Surrogate-model predictions

* monoclinic HfO2, nearest-neighbour pair of O occupying one Hf site and a single Al atom replacing Hf: ML-predicted HSE06 binding energy (positive if they attract) (Al_Hf(-1) + O_Hf(0) → Al_Hf–O_Hf(-1)) 0.68 eV
* h-BN (space group P63/mmc), substitutional Ge on the B site adjacent to a single C atom replacing B: ML-estimated HSE06 binding energy (attraction positive) for C_B(0) + Ge_B(-1) → C_B–Ge_B(-1) 0.44 eV
* wurtzite GaN (space group P63mc), substitutional Fe on the Ga sublattice paired with an extra, interstitial Mn atom: ML-estimated HSE06 binding energy when E_F lies at the valence band's top 0.24 eV
* 4H-SiC, S substituting for Si and the Cu interstitial on neighbouring sites: ML-HSE06 binding energy evaluated at mid-gap 0.11 eV
* monoclinic ZrO2, B_Zr-Na_Zr pair: surrogate HSE06 binding energy (positive if they attract) (B_Zr(-1) + Na_Zr(-1) → B_Zr–Na_Zr(-2)) 1.24 eV
* α-Al2O3, Sc atom occupying an Al site paired with an O_i interstitial: estimated HSE06 pair binding energy (Sc_Al(0) + O_i(0) → Sc_Al–O_i(0)) 0.6 eV
* silicon, nearest-neighbour pair of the Na_i defect and the Cr_i defect: ML-estimated HSE06 binding energy when E_F lies at the valence band's top -0.18 eV
* wurtzite AlN, Mo_Al-Sr_Al complex: surrogate HSE06 binding energy (positive if they attract) (Mo_Al(+3) + Sr_Al(0) → Mo_Al–Sr_Al(+3)) 0.42 eV
* rutile GeO2, nearest-neighbor pair of W replacing a Ge atom and substitutional Al on the Ge sublattice: estimated HSE06 binding energy (positive if they attract) (Al_Ge(-1) + W_Ge(+1) → Al_Ge–W_Ge(0)) 0.49 eV
* bixbyite In2O3 (space group Ia-3), interstitial Co with S on the O sublattice as its nearest neighbour: estimated HSE06 energy gain upon S_O(+2) + Co_i(+2) → S_O–Co_i(+4) -1.1 eV
* zinc-blende GaAs, Nb_Ga substitution next to niobium on the gallium site: ML-HSE06 fixed-charge binding energy for Nb_Ga(+1) + Nb_Ga(+1) → Nb_Ga–Nb_Ga(+2) 0.12 eV
* monoclinic Ga2O3, Li_Ga-F_i complex: surrogate HSE06 fixed-charge binding energy (q = +1) 1.57 eV
* zinc-blende SiGe (space group F-43m), complex of a single K interstitial and one F atom in an interstitial position at nearest-neighbour separation, an ordered alloy: ML-predicted HSE06 fixed-charge binding energy for F_i(+1) + K_i(+1) → F_i–K_i(+2) 0 eV
* bixbyite Sc2O3, Nb_Sc-Be_i pair: ML-HSE06 energy lowering upon pairing, Nb_Sc(0) + Be_i(+2) → Nb_Sc–Be_i(+2) 0.47 eV
* HfZrO4 (space group Pc), nearest-neighbor pair of a H atom at an interstitial site and Ta at a Zr site, an ordered alloy: ML-HSE06 energy released by the reaction Ta_Zr(-3) + H_i(-1) → Ta_Zr–H_i(-4) 0.12 eV
* α-quartz SiO2 (space group P3221), nearest-neighbor pair of a K_i interstitial and a selenium atom occupying an oxygen site: ML-HSE06 stabilization energy of the pair in Se_O(0) + K_i(+1) → Se_O–K_i(+1) 0.11 eV